{"compound": "AlGaAs₂ (100) [P4̄m2] [zincblende (110)] on a MgO (100) [Fm3̄m] substrate, lattice match 2", "method": "ML-r2SCAN+rVV10", "remark": "this method failed a lab check", "work of interfacial separation [J/m²]": 0.5}